Estimates, from a fitted model

ML-estimated direct band gap [eV]:
BaInSe4Tl3: 1.64
FeGa3Sb4: 0.66
CdGeN2: 2.80
C2Na2Rh: 1.30
PbS0.2Se0.8: 0.62
Al3IrP3: 1.58
Ge0.29Sn0.71S: 1.35
GaSbH9C3Br3: 4.32
BiNbO6Sr2: 3.34
Ag2Fe2S3Te: 1.03
cubic K0.06Tl1.94SnCl6 (Fm-3m): 4.11
SnMoSe4: 0.87
PbSn6Te10: 0.38
SnO0.5S0.5: 1.73
La4As2S3: 1.20
monoclinic Al2Se2.9S0.1 (Cc): 3.19
AlBa6LiSi4: 0.34
cubic Li2.22As0.78Se0.5 (Fm-3m): 1.92
CsFeO2: 3.64
EuEr0.8Cr0.2LiSe3: 1.51
cubic InP0.987Pb0.013 (F-43m): 1.46
BiO8Os2Pb: 0.61